## InTi₃O₆ [R3, rhombohedral]
ML-r2SCAN+U+rVV10 results
estimated band gap: 0.74 eV

## InSiS3 [R-3]
ML-r²SCAN results
bulk modulus: 26.5 GPa

## ZnGeO₃ (0001) covered by Al (100)
ML-r2SCAN+rVV10 results
remark: this method failed a lab check
work of separation: 1.00 J/m²

## Ag₄Bi₂Se₈F [P3, trigonal]
ML-r²SCAN results
plasma frequency: 1.87 eV

## Ba₂NiPaO₆ [Fm-3m, cubic], (331) surface plane
ML-RPBE results
adsorption energy of H by RPBE: -1.59 eV

## Sr₁₂La₉Ti₂ [I4/mmm, tetragonal]
ML-r²SCAN results
bulk modulus: 17.2 GPa

## SnPd₅S [P4/mmm, tetragonal]
ML-r²SCAN results
plasma frequency: 3.66 eV

## Co₂B (101) covered by hexagonal YSi₂ (10-10)
ML-r2SCAN+rVV10 results
remark: this method failed a lab check
work of separation: 3.95 J/m²

## Ag₃RuIn [P2₁/m, monoclinic]
ML-r²SCAN results
phonon-limited resistivity at 300 K: 16.5 μΩ cm

## Hf₇N₈ [Fm-3m, cubic], (210) surface plane
an ML model of the study of adsorption in HSE06+D4 (starting from r2SCAN's structures) results
adsorption energy of H by HSE06+D4: -0.83 eV

## TlScCl₄ [P2/c, monoclinic]
ML-r2SCAN+rVV10 results
estimated band gap: 3.50 eV

## SrCa2WN4 [Pbca]
ML-HSE results
electronic permittivity: 4.66

## Ta (110) on a ThH2-type Pt₂Si (101) substrate
ML-r2SCAN+rVV10 results
remark: this method failed a lab check
work of separation: 4.08 J/m²

## NiInGaF₆ [P312, trigonal], (11-22) surface plane, from the bulk band edges
ML-HSE results
ionization energy: 6.91 eV

## CaHf7Si14SO46 [C2/c], at 300 K
ML-r²SCAN results
isotopically pure lattice thermal conductivity: 3.11 W/(m K)

## β-Al₀.₇₅In₀.₂₅GaO₃/β-Al₁.₅In₀.₂₅Ga₀.₂₅O₃ grown on β-LuGaO₃(001)
an ML model of a dielectric-dependent hybrid+SOC results
remark: this method failed a lab check
electron barrier from the first layer into the second: 0.45 eV